{"formula": "CdAs2", "sg": "I4_122, No. 98", "case": "O at the As position", "xc": "ML-HSE06 hybrid DFT", "remark": "further charges may be stable", "transition level above valence band (+1/0) [eV]": 0.92}
{"formula": "ZrZnSn4 (102)", "sg": "P4/mmm, No. 123", "xc": "ML-r2SCAN meta-GGA", "work function [eV]": 4.18}
{"formula": "NaPdSn", "sg": "Pnma, No. 62", "case": "sodium–palladium anti-site defect pair, charge: 0", "xc": "ML-r2SCAN meta-GGA", "energy to exchange two nearby atoms [eV]": 1.05}
{"formula": "BaTiO3/Ba0.5Pb0.5Sn0.25Ti0.75O3 on SrTiO3(001)", "xc": "an ML model of a dielectric-dependent hybrid+SOC", "remark": "this method failed a lab check", "hole barrier from the first layer into the second [eV]": -0.42}
{"formula": "CsGd2Sc2Br13", "sg": "Cmcm", "xc": "ML-r²SCAN and r²SCAN+rVV10", "electronic permittivity": 3.55}
{"formula": "Zn5Ga2Cu6Si3Se16", "sg": "P21", "xc": "ML-r²SCAN+rVV10", "bulk modulus [GPa]": 70}
{"formula": "glassy (ZnO)0.831(SiO2)0.144(In2O3)0.026", "xc": "ML-r²SCAN+rVV10", "remark": "a learned potential made the glass", "formation energy [eV/atom]": -1.84}
{"formula": "film of AgMg(110) on NbSi2(11−21)", "xc": "ML-r²SCAN+rVV10", "remark": "this method failed a lab check", "work of separation [J/m²]": 2.11}
{"formula": "Cs3Ca5La7Lu2Te15", "sg": "C2/m, No. 12", "xc": "ML-r²SCAN+rVV10", "shear modulus [GPa]": 22.0}
{"formula": "Mg3AlN (210)", "sg": "Pm-3m, No. 221", "xc": "ML-r2SCAN meta-GGA", "surface energy [J/m2]": 1.05}
{"formula": "BaLa2F8", "sg": "C2/m", "case": "La and F on each other's sites, charge: 0", "xc": "ML-r²SCAN+rVV10", "energy to exchange two nearby atoms [eV]": 6.48}
{"formula": "Ta2O5", "sg": "P2_12_12_1, No. 19", "xc": "ML-HSE06 hybrid DFT", "electronic permittivity": 4.31}
{"formula": "Li7CaLa2Sb4P", "sg": "P21/c", "xc": "ML-r²SCAN and HSE06", "static dielectric constant": 22.1}
{"formula": "MgGeO3", "sg": "Pnma, No. 62", "case": "germanium–magnesium anti-site defect pair, charge: 0", "xc": "ML-r2SCAN meta-GGA", "energy to exchange two nearby atoms [eV]": 2.18}
{"formula": "glassy Si0.54Mg0.46O0.77N0.513", "xc": "ML-r2SCAN meta-GGA", "remark": "a learned potential made the glass", "formation energy [eV/atom]": -2.15}
{"formula": "FrCd2Ag2S2F4", "sg": "C2/c, No. 15", "xc": "ML-r2SCAN meta-GGA", "formation energy [eV/atom]": -1.56}
{"formula": "Cs3Ga4Cu5Te10", "sg": "C2, No. 5", "xc": "ML-r²SCAN+rVV10", "predicted band gap [eV]": 1.02}
{"formula": "Sc2Al", "sg": "Pnma", "xc": "ML-r2SCAN meta-GGA", "plasma frequency [eV]": 2.28}
{"formula": "glassy Ge25Sb21P45Se9 (at.%)", "xc": "ML-r²SCAN+rVV10", "remark": "a learned potential made the glass", "formation energy [eV/atom]": 0.09}
{"formula": "Ga2SiS", "sg": "I-42d, No. 122", "case": "C at the S position", "xc": "ML-r²SCAN with HSE06 band edges", "remark": "further charges may be stable", "transition level above valence band (0/-1) [eV]": 0.14}
{"formula": "Ca4NiSbAu (001)", "sg": "I-4c2, No. 120", "xc": "ML-r²SCAN+rVV10", "surface energy [J/m2]": 0.68}
{"formula": "Nb31VSn15B", "sg": "Cm, No. 8", "xc": "ML-r2SCAN meta-GGA", "shear modulus [GPa]": 76}
{"formula": "Rb2As2P", "sg": "R3c, No. 161", "xc": "ML-r²SCAN+rVV10", "predicted band gap [eV]": 1.01}
{"formula": "MgSe", "sg": "P63mc", "case": "(10-10) surface", "xc": "ML-r²SCAN+rVV10", "ionization potential [eV]": 6.46}